Rough figures, taken from calculations and perturbed at random

With approximate HSE06, we obtain for the Lu–N complex (Lu_Hf–N_O) in m-HfO₂ (remark: the host may rearrange around Lu_Hf–N_O(+5); Lu_Hf–N_O(+5) may not be converged; N_O(+5) may not be converged) a binding energy E_b (Lu_Hf (q = 0) + N_O (q = +5) ⇌ (Lu_Hf–N_O) (q = +5), > 0 is attractive) of 1.27 eV.